Within ML-DFT (r2SCAN), melt-quenched amorphous In78Al22 (at.%) (remark: a learned potential made the glass) is found to have a mass density of 6.03 g/cc.
Within ML-hybrid DFT (HSE06), Hg2ZnO3 (space group Cc) is found to have an estimated VBM–CBM gap of 0.46 eV.
Ca2ZrVO6 (space group C2/m) was studied in ML-r2SCAN+U, where its ΔE_f equals -3.28 eV atom⁻¹.
K12Mg3MnAg4Cl24 (space group P-4m2) was studied in ML-r2SCAN+U+rVV10, where its electron effective mass m* equals 0.52 m0.
Within ML-r2SCAN with HSE06 band edges, interstitial Sn in Hf3SnO8 (space group P2/c) (in the growth that favours it most) (remark: further charges may be stable) is found to have a midgap formation energy of 3.79 eV.
The (0001) surface of GaTi3N5 (space group P-31m) was studied in ML-DFT (r2SCAN), where its E_surf equals 0.55 J m-2.
monolayer PdS2 on Ta(111) was studied in ML-r2SCAN+rVV10 with HSE06 band edges (remark: this method failed a lab check), where its n-SBH equals 1.42 eV.
Nb_i diffusion in GaNb8 (space group Fmmm) (path: the easiest) was studied in ML-r2SCAN on a learned potential's paths, where its migration energy equals 0.14 eV.
Within an ML model of the study of a defect (r2SCAN+rVV10, against HSE06's band edges), arsenic replacing selenium in SiSe2 (space group I-42d) (remark: further charges may be stable) is found to have a defect formation energy E_f (E_F at midgap, most favorable chemical potentials) of 0.94 eV.
Cs5SiSnAs5(1 0 1) surface (space group Pnma) (from the bulk band edges) was studied in ML-hybrid DFT (HSE06), where its ionisation energy equals 2.82 eV.
C16H28O2S2Si4 (space group P-1) was studied in ML-r2SCAN+rVV10, where its effective mass (holes) equals 8.4 m0.
the LaAl0.75Lu0.25O3/SrHfO3 heterojunction on KNb0.25Sb0.75O3(001) was studied in an ML model of a dielectric-dependent hybrid + spin-orbit coupling (remark: this method failed a lab check), where its VBO (first layer relative to the second layer) equals 0.71 eV.